Estimates for ideal, clean interfaces

We ran surrogate r²SCAN+rVV10 on cubic Mo3Si (100) on top of hexagonal MnAs (10-10) and found that its work of separation is 2.86 J/m^2. We ran surrogate r²SCAN+rVV10 on cubic NbN (100) on top of hexagonal Pr (0001) and found that its work of separation is 2.26 J/m^2. We ran surrogate r²SCAN+rVV10 on cubic HfMo2 (100) on top of tetragonal TiAl (001) and found that its work of separation is 4.7 J/m^2. We ran surrogate r²SCAN+rVV10 on monoclinic NiWO4 (120) on top of hexagonal Al5C3N (0001) and found that its work of separation is 1.29 J/m^2. We ran surrogate r²SCAN+rVV10 on tetragonal NbIr (110) on top of tetragonal Ba2ZrO4 (110) (remark: this method failed a lab check: work of separation) and found that its work of separation is 1.78 J/m^2. When trigonal CaCd2Sb2 (10-11) on top of rhombohedral BaGeF6 (11-20) is calculated with surrogate r²SCAN+rVV10, the work of separation is 0.39 J/m^2. We ran surrogate r²SCAN+rVV10 on Fm-3m Au(100) on I4/mmm Ba4As2O(101) (remark: this method failed a lab check: work of separation) and found that its work of separation is 1.28 J/m^2. When orthorhombic V3B4 (001) on top of tetragonal PdHg (101) is calculated with surrogate r²SCAN+rVV10, the work of separation is 3.14 J/m^2. When tetragonal Ti5Si4 (001) on top of hexagonal AuSn (10-11) is calculated with surrogate r²SCAN+rVV10, the work of separation is 2.79 J/m^2. We ran surrogate r²SCAN+rVV10 on Mg (0001) on a TiAl-terminated Ti3AlC (111) (antiperovskite type) substrate (remark: this method has passed no lab check, and failed one on pairs that react) and found that its work of separation is 2.21 J/m^2. When tetragonal Pa (101) on top of cubic Cu3Au (110) is calculated with surrogate r²SCAN+rVV10, the work of separation is 3.88 J/m^2. We ran surrogate r²SCAN+rVV10 on cubic Ag (111) on top of cubic NbIr3 (111) and found that its work of separation is 3.37 J/m^2. When orthorhombic CrB (010) on top of trigonal CaZn2P2 (0001) is calculated with surrogate r²SCAN+rVV10 (remark: this method failed a lab check: work of separation), the work of separation is 2.44 J/m^2. We ran surrogate r²SCAN+rVV10 on P63/mmc Ho(0001) on P-62m Pd2Si(10-10) and found that its work of separation is 3.86 J/m^2. When tetragonal Si3Ge (112) [diamond structure (110)] on top of cubic SrN2O6 (110) is calculated with surrogate r²SCAN+rVV10, the work of separation is 1.01 J/m^2. We ran surrogate r²SCAN+rVV10 on hexagonal Hf5Al3N (10-10) on top of cubic Co (110) and found that its work of separation is 4.15 J/m^2. When hexagonal TiB2 (10-12) on top of cubic PdGa (100) is calculated with surrogate r²SCAN+rVV10, the work of separation is 2.89 J/m^2. We ran surrogate r²SCAN+rVV10 on cubic V3Si (110) on top of cubic ZnSe (110) (remark: this method failed a lab check: work of separation) and found that its work of separation is 2.41 J/m^2. We ran surrogate r²SCAN+rVV10 on hexagonal Cr2AlC (0001) on top of trigonal IrGe4 (0001) and found that its work of separation is 3.92 J/m^2. We ran surrogate r²SCAN+rVV10 on monoclinic TaTe2 (20-1) on top of cubic VIr3 (100) and found that its work of separation is 1.98 J/m^2. We ran surrogate r²SCAN+rVV10 on monoclinic NbSb2 (10-1) on top of cubic Ta (110) and found that its work of separation is 2.57 J/m^2. We ran surrogate r²SCAN+rVV10 on tetragonal Ti5Se4 (110) on top of trigonal Li2ZrF6 (10-10) (remark: this method failed a lab check: work of separation) and found that its work of separation is 0.42 J/m^2. When cubic Ti2C (111) on top of orthorhombic InS (101) is calculated with surrogate r²SCAN+rVV10 (remark: this method failed a lab check: work of separation), the work of separation is 3.67 J/m^2. We ran surrogate r²SCAN+rVV10 on cubic NbIr3 (100) on top of cubic Li2O (111) (remark: this method failed a lab check: work of separation) and found that its work of separation is 1.29 J/m^2.